Machine-learning estimates, not calculations

crystal, symmetry, system, functional, result
diamond cubic Si, Fd-3m, interstitial Mn next to interstitial O, ML-estimated HSE06, complex binding energy for Fermi energy at the valence band edge (energy cost of separating the pair) 0.62 eV
SiC, P63mc, "Ru migration by the vacancy mechanism, 4H, on Si's site, paired with a vacancy of Si, charge -2", ML-estimated r2SCAN, migration barrier 3.65 eV